Estimated by a model fitted to DFT

{"compound": "polar orthorhombic HfO2", "system": "Te replacing an O atom beside Lu substituting for Hf", "method": "ML-estimated HSE06", "remark": "shallow levels aren't counted", "transition level above valence band (-1/-3) [eV]": 5.73}